These calculated values have been blurred a little, so none is exact.

In approximate r²SCAN, the association energy (> 0 is attractive) for Ca_Al[−] + Hf_Al[0] -> (Ca_Al-Hf_Al)[−] associated with the calcium–hafnium complex (Ca_Al–Hf_Al) in corundum (alumina) is 0.14 eV.
The short answer is that the approximate r²SCAN Gibbs free energy of grain boundary segregation for the Cu(Si) alloy at 800 K is -0.29 eV.
We consider Al_Ge or Al_Si at the Si0.5Ge0.5/Si(111) interface (incorporated dose: 1.95x10^14 at/cm2) (remark: the alloy is an ordered stand-in), for which the approximate r²SCAN solute partitioning energy from silicon into Si0.5Ge0.5 is about -0.24 eV.
Result for bismuth occupying the arsenic site at the boundary between the In0.5Al0.5As layer and the underlying In0.5Ga0.5As(001) (incorporated dose: 1.44x10^14 at/cm2), approximate r²SCAN level, relative energy (As site in bulk-like In0.5Al0.5As vs. main interface site): about 0.2 eV.
Approximate r²SCAN+rVV10 with HSE06 band edges predicts the band offset VBM(ScOBr) − VBM(LaOCl) for LaOCl on ScOBr (remark: this method failed a lab check: barrier for holes) to be 0.19 eV.
The approximate r²SCAN+rVV10 with HSE06 band edges result for the p-type SBH of Fm-3m NiSi2(111) on P63/mmc BN(0001) (remark: this method failed a lab check: a barrier's change between two metals on one substrate) is 2.2 eV.
The approximate dielectric-dependent hybrid + SOC band offset CBM(SrHf0.5Ti0.5O3) − CBM(Ba0.5Ca0.5GeO3) for Ba0.5Ca0.5GeO3/SrHf0.5Ti0.5O3 on SrTiO3(001) (remark: this method failed a lab check: barrier for electrons) is 2.55 eV.
The approximate r²SCAN value of the acceptor ionization energy (0/−) for the nitrogen vacancy in β-silicon nitride is 2.34 eV.
Turning to Sr0.5Ca0.5Zr0.5Ti0.5O3/KTaO3 grown on KTaO3(001), the approximate dielectric-dependent hybrid + SOC band offset VBM(Sr0.5Ca0.5Zr0.5Ti0.5O3) − VBM(KTaO3) amounts to -0.01 eV.
At the approximate HSE level, the acceptor ionization energy (0/−) for F on O's site in monoclinic HfO2 (P21/c) is about 5.8 eV.
For the band offset CBM(ZnSe) − CBM(MgS0.8125Se0.1875) for MgS0.8125Se0.1875/ZnSe on GaAs(001), the approximate HSE06 + SOC value is about -0.35 eV.
Result for the yttrium–vacancy complex (Y_Hf–V_O) in zircon-type hafnium silicate, approximate r²SCAN level, association energy (> 0 is attractive) for Y_Hf[−] + V_O[2−] -> (Y_Hf-V_O)[3−]: about -0.78 eV.
When NaTaO3/NaSbO3 on NaSbO3(001) (remark: this method failed a lab check: barrier for electrons) is treated with approximate dielectric-dependent hybrid + SOC, the band offset CBM(NaSbO3) − CBM(NaTaO3) is about -1.11 eV.
In the approximate HSE06 + SOC description of SiGe (Ge fraction 0.875)/SiGe (Ge fraction 0.25) grown on Si0.75Ge0.25(001), the band offset CBM(Si0.75Ge0.25) − CBM(Si0.125Ge0.875) is -0.36 eV.
For Ca(OH)2 on GeSe (remark: this method failed a lab check: barrier for holes), the approximate r²SCAN+rVV10 with HSE06 band edges band offset VBM(GeSe) − VBM(Ca(OH)2) is 1.48 eV.
We report the approximate r²SCAN+rVV10 work of separation for Na2O(110) [Fm-3m] with an Al2O3(100) [C2/m] overlayer as 1.38 J/m².
For V_Ta-mediated Mo_Ta diffusion in bcc tantalum, the approximate r²SCAN 3D migration barrier is about 1.08 eV.
